ML-r²SCAN gives Sc18Si3Te17C (space group R-3m) (remark: without LO-TO splitting) a highest phonon wavenumber at q = 0 (without LO–TO splitting) of 436 cm^-1. ML-r²SCAN predicts that Ba4HfTi3S12 (space group P-1) (remark: without LO-TO splitting) has a highest phonon wavenumber at q = 0 (without LO–TO splitting) of 435 cm^-1. ML-r²SCAN predicts that GaCrGeO5 (space group Pnma) (remark: without LO-TO splitting) has a highest phonon wavenumber at q = 0 (without LO–TO splitting) of 922 cm^-1. ML-r2SCAN+U+rVV10 predicts that TmFe3W3O15 (space group P222) (remark: without LO-TO splitting) has a highest phonon wavenumber at q = 0 (without LO–TO splitting) of 948 cm^-1. ML-r²SCAN gives Li4CN2 (space group Pnnm) (remark: without LO-TO splitting) a highest phonon wavenumber at q = 0 (without LO–TO splitting) of 2047 cm^-1. ML-r2SCANh predicts that Sr9Ga14Ge8Se46 (space group Cc) (remark: without LO-TO splitting) has a highest phonon wavenumber at q = 0 (without LO–TO splitting) of 317 cm^-1. ML-r²SCAN predicts that Li18SiSn7Ir7O32 (space group Pbca) (remark: without LO-TO splitting) has a highest phonon wavenumber at q = 0 (without LO–TO splitting) of 822 cm^-1. ML-r²SCAN predicts that KAl2SbO6 (space group C2/m) (remark: without LO-TO splitting) has a highest phonon wavenumber at q = 0 (without LO–TO splitting) of 815 cm^-1. ML-r²SCAN gives La3Sc3Tl2Cd2S14 (space group P21) (remark: without LO-TO splitting) a highest phonon wavenumber at q = 0 (without LO–TO splitting) of 365 cm^-1. ML-r²SCAN predicts that Al21In8Ga3SbP31 (space group P-1) (remark: without LO-TO splitting) has a highest phonon wavenumber at q = 0 (without LO–TO splitting) of 454 cm^-1. ML-r2SCAN+rVV10 gives CsBiTe2 (space group C2/c) (remark: without LO-TO splitting) a highest phonon wavenumber at q = 0 (without LO–TO splitting) of 138 cm^-1. ML-r2SCAN+U gives BNiPO4 (space group Pna21) (remark: without LO-TO splitting) a highest phonon wavenumber at q = 0 (without LO–TO splitting) of 1270 cm^-1. ML-r²SCAN gives V3Cu6Sb2F25 (space group Aea2) (remark: without LO-TO splitting) a highest phonon wavenumber at q = 0 (without LO–TO splitting) of 624 cm^-1. ML-r2SCAN+rVV10 gives Cs2Al3SnSb3As2 (space group P63mc) (remark: without LO-TO splitting) a highest phonon wavenumber at q = 0 (without LO–TO splitting) of 364 cm^-1. ML-r²SCAN predicts that SrB2TeO6 (space group R-3) (remark: without LO-TO splitting) has a highest phonon wavenumber at q = 0 (without LO–TO splitting) of 1254 cm^-1. ML-r2SCAN+rVV10 gives Sc2SeS2 (space group C2/m) (remark: without LO-TO splitting) a highest phonon wavenumber at q = 0 (without LO–TO splitting) of 352 cm^-1.